Neural-network predictions for possibly hypothetical materials (not first-principles results):

When YVO4(010) (space group No. 36) is calculated with ML-DFT-r2SCAN, the surface energy is 0.56 J/m².

We ran ML-DFT-r2SCAN on amorphous Fe50B39Zr11 (remark: a learned potential made the glass; the modulus is about 15% above a fully relaxed glass's) and found that its Young's modulus is 200 GPa.